Values estimated by a neural network for materials that may not exist (not first-principles results):

Compound & Symmetry & Functional & Electronic contribution to the dielectric constant \\
\hline
Al2InSiSbAs2Se11 & P-1 & ML-r2SCAN and r2SCAN+rVV10 & 7.51 \\